Estimates for ideal, clean interfaces

Calculations on trigonal MgI2 (01-11) on cubic SrCl2 (111) with estimated r²SCAN+rVV10 yield a work of separation of 0.2 J/m².
Calculations on cubic Mo3Si (110) on rhombohedral KHoS2 (10-14) with estimated r²SCAN+rVV10 (remark: this method failed a lab check: work of separation) yield a work of separation of 1.8 J/m².
Calculations on cubic Fe (110) on orthorhombic BiF3 (100) with estimated r²SCAN+rVV10 (remark: this method failed a lab check: work of separation) yield a work of separation of 1 J/m².
Calculations on orthorhombic Ru2Si (100) on orthorhombic TiSi (001) with estimated r²SCAN+rVV10 yield a work of separation of 4.5 J/m².
Calculations on trigonal Sb2Te (0001) on rhombohedral RbTmO2 (10-14) with estimated r²SCAN+rVV10 (remark: this method failed a lab check: work of separation) yield a work of separation of 0.3 J/m².
Calculations on trigonal MgO2H2 (0001) on M'-GdTaO4 (001) with estimated r²SCAN+rVV10 yield a work of separation of 0.6 J/m².
Calculations on orthorhombic BaAg2 (011) on cubic HfRu (100) with estimated r²SCAN+rVV10 yield a work of separation of 2.4 J/m².
With estimated r²SCAN+rVV10, we obtain for P21212 Pd7Se4(010) on P42/mnm CrO2(110) a work of separation of 1.2 J/m².
With estimated r²SCAN+rVV10, we obtain for monoclinic BaBiO3 (111) on cubic CuI (110) a work of separation of 0.8 J/m².
With estimated r²SCAN+rVV10, we obtain for I4/mmm TiGa3(101) on P4/mmm PdHg(101) a work of separation of 2.3 J/m².
Calculations on P63/mmc Ho(0001) on P6/mmm NdGa2(0001) with estimated r²SCAN+rVV10 yield a work of separation of 2.8 J/m².
With estimated r²SCAN+rVV10, we obtain for cubic V3Sn (110) on L12 NbRh3 (111) a work of separation of 5.1 J/m².
With estimated r²SCAN+rVV10, we obtain for tetragonal FePt (001) on hexagonal WSe2 (0001) (remark: this method failed a lab check: work of separation) a work of separation of 1.3 J/m².
Calculations on Sr(111) on Ga2O3(100) (β-gallia structure) with estimated r²SCAN+rVV10 (remark: this method failed a lab check: a work of adhesion's change between two substrates) yield a work of separation of 1.4 J/m².
With estimated r²SCAN+rVV10, we obtain for hexagonal CuScO2 (10-10) on hexagonal WS2 (0001) a work of separation of 0.3 J/m².
With estimated r²SCAN+rVV10, we obtain for P63/mmc Ru(10-10) on P63/mmc BN(0001) (remark: this method failed a lab check: work of separation) a work of separation of 0.6 J/m².